Compound & Symmetry & Case & Theory & Ionization energy [eV] \\
\hline
TlNi2GeO3(AsO4) & R-3 & (0001) surface & ML-r2SCAN+U+rVV10 & 5.83 \\
Ba3Zn5Pt4O16 & P2 & (001) surface & ML-r2SCAN meta-GGA & 3.59 \\
Ca2GaVO6 & R-3 & (11-20) slab & ML-r2SCAN meta-GGA & 6.68 \\
NiY2O4 & Pnma & (001) slab & ML-r2SCAN meta-GGA & 5.25 \\